Surrogate-model predictions

crystal & functional & remark & work of separation W_sep [J/m^2] \\
\hline
Ba(110) on TiSi2(111) (C54 structure) & estimated r2SCAN+rVV10 & this method has passed no lab check, and failed one on pairs that react & 1.8 \\
Ta2N(10-10) [P-31m] on BaSe3(001) [P-421m] & estimated r2SCAN+rVV10 & this method failed a lab check: work of separation & 2.8 \\